Estimated by a model fitted to DFT

According to surrogate r²SCAN+rVV10, rhombohedral LiRhO<sub>2</sub>(10-14) with a tetragonal Hf<sub>2</sub>Ge(211) overlayer (remark: this method failed a lab check: work of separation) has a work of separation of 3.27 J/m².
At the surrogate r²SCAN+rVV10 level, monoclinic Ag<sub>2</sub>SiS<sub>3</sub>(001) with a tetragonal BaTe<sub>2</sub>(112) overlayer shows a work of separation of 0.55 J/m².
At the surrogate r²SCAN+rVV10 level, palmierite-type Ba<sub>3</sub>V<sub>2</sub>O<sub>8</sub>(01-12) with a monoclinic Gd<sub>3</sub>BiO<sub>3</sub>(100) overlayer shows a work of separation of 1.19 J/m².
At the surrogate r²SCAN+rVV10 level, tetragonal NbP(001) with a CrB-type NiB(010) overlayer shows a work of separation of 3.9 J/m².
According to surrogate r²SCAN+rVV10, orthorhombic PdGe(011) with a L10 NbIr(101) overlayer has a work of separation of 2.9 J/m².
At the surrogate r²SCAN+rVV10 level, L21 Co<sub>2</sub>FeAl(100) with an α-Ti<sub>3</sub>SiC<sub>2</sub>(0001) overlayer shows a work of separation of 5.34 J/m².
At the surrogate r²SCAN+rVV10 level, cubic GaAs(111)B with an orthorhombic ZrTe<sub>5</sub>(010) overlayer (remark: this method failed a lab check: work of separation) shows a work of separation of 0.38 J/m².
According to surrogate r²SCAN+rVV10, L12 NbIr<sub>3</sub>(111) with a B2 HoRh(111) overlayer has a work of separation of 3.97 J/m².